# Surrogate-model predictions for possibly hypothetical materials (not calculations)

Calculations on monoclinic HfZrO<sub>4</sub>(10-2) [ferroelectric hafnia (210)] covered by rhombohedral Cr<sub>2</sub>O<sub>3</sub>(0001) with ML-r²SCAN+rVV10 (remark: this method failed a lab check) yield a W<sub>sep</sub> of 2.23 J/m2. With ML-r²SCAN+rVV10, we obtain for cubic ZnSe(110) covered by monoclinic Cu<sub>6</sub>Sn<sub>5</sub>(001) (remark: this method failed a lab check) a W<sub>sep</sub> of 0.70 J/m2. Calculations on orthorhombic Ag<sub>5</sub>SbS<sub>4</sub>(110) covered by tetragonal La<sub>2</sub>O<sub>2</sub>Te(101) with ML-r²SCAN+rVV10 (remark: this method failed a lab check) yield a W<sub>sep</sub> of 0.70 J/m2. Calculations on Fm-3m MgS(100) on Cmce Sn(100) with ML-r²SCAN+rVV10 (remark: this method failed a lab check) yield a W<sub>sep</sub> of 0.39 J/m2. With ML-r²SCAN+rVV10, we obtain for cubic KBr(100) covered by SiO<sub>2</sub>(001) [I-42d] (remark: this method failed a lab check) a W<sub>sep</sub> of 0.81 J/m2. Calculations on orthorhombic Mg<sub>2</sub>PN<sub>3</sub>(100) covered by orthorhombic Pd<sub>3</sub>S(110) with ML-r²SCAN+rVV10 (remark: this method failed a lab check) yield a W<sub>sep</sub> of 1.58 J/m2. With ML-r²SCAN+rVV10, we obtain for cubic SrSe(100) covered by hexagonal CaAgAs(10-10) (remark: this method failed a lab check) a W<sub>sep</sub> of 0.84 J/m2. With ML-r²SCAN+rVV10, we obtain for tetragonal Zr<sub>3</sub>Si(110) covered by cubic Pt(111) (remark: this method failed a lab check) a W<sub>sep</sub> of 5.86 J/m2. Calculations on Fddd TiGe2(001) on Pnma PbBi2S4(100) with ML-r²SCAN+rVV10 (remark: this method failed a lab check) yield a W<sub>sep</sub> of 0.97 J/m2. With ML-r²SCAN+rVV10, we obtain for Fm-3m VN(100) on Fm-3m GeTe(111) (remark: this method failed a lab check) a W<sub>sep</sub> of 0.70 J/m2. With ML-r²SCAN+rVV10, we obtain for orthorhombic BaZnOS(010) covered by trigonal AlPO<sub>4</sub>(10-10) (remark: this method failed a lab check) a W<sub>sep</sub> of 0.72 J/m2. With ML-r²SCAN+rVV10, we obtain for P63/mmc ScTe(10-13) on Pmmn TaNi3(010) (remark: this method failed a lab check) a W<sub>sep</sub> of 3.09 J/m2. With ML-r²SCAN+rVV10, we obtain for orthorhombic SiS<sub>2</sub>(100) covered by hexagonal Li<sub>3</sub>As(0001) (remark: this method failed a lab check) a W<sub>sep</sub> of 0.23 J/m2. With ML-r²SCAN+rVV10, we obtain for rhombohedral InF<sub>3</sub>(10-14) covered by cubic Rb<sub>2</sub>PbCl<sub>6</sub>(110) (remark: this method failed a lab check) a W<sub>sep</sub> of 0.69 J/m2. Calculations on orthorhombic Y<sub>3</sub>GaO<sub>6</sub>(110) covered by cubic Si(110) with ML-r²SCAN+rVV10 (remark: this method failed a lab check) yield a W<sub>sep</sub> of 1.59 J/m2. Calculations on cubic MgAl<sub>2</sub>O<sub>4</sub>(100) covered by tetragonal WO<sub>3</sub>(001) with ML-r²SCAN+rVV10 (remark: this method failed a lab check) yield a W<sub>sep</sub> of 2.07 J/m2. With ML-r²SCAN+rVV10, we obtain for orthorhombic Bi<sub>2</sub>S<sub>3</sub>(100) covered by tetragonal TaBO<sub>4</sub>(100) (remark: this method failed a lab check) a W<sub>sep</sub> of 0.50 J/m2. With ML-r²SCAN+rVV10, we obtain for hexagonal AuSn(0001) covered by cubic YH<sub>2</sub>(111) (remark: this method failed a lab check) a W<sub>sep</sub> of 1.83 J/m2. Calculations on orthorhombic IrGe(101) covered by orthorhombic Cu<sub>3</sub>Al(100) with ML-r²SCAN+rVV10 (remark: this method failed a lab check) yield a W<sub>sep</sub> of 3.14 J/m2. Calculations on orthorhombic YCuS<sub>2</sub>(001) covered by monoclinic ZnWO<sub>4</sub>(010) with ML-r²SCAN+rVV10 (remark: this method failed a lab check) yield a W<sub>sep</sub> of 0.63 J/m2. With ML-r²SCAN+rVV10, we obtain for tetragonal InGaP<sub>2</sub>(001) [zincblende (100)] covered by orthorhombic GeSe(001), lattice match 4 (remark: this method failed a lab check) a W<sub>sep</sub> of 0.70 J/m2. Calculations on W(111) [Im-3m] covered by cubic CdTe(100) with ML-r²SCAN+rVV10 (remark: this method failed a lab check) yield a W<sub>sep</sub> of 2.44 J/m2. With ML-r²SCAN+rVV10, we obtain for tetragonal RuO<sub>2</sub>(100) covered by hexagonal ScB<sub>2</sub>(10-11) (remark: this method failed a lab check) a W<sub>sep</sub> of 4.49 J/m2. With ML-r²SCAN+rVV10, we obtain for Fm-3m VN(100) on P-3m1 BaMg2As2(0001) (remark: this method failed a lab check) a W<sub>sep</sub> of 0.97 J/m2.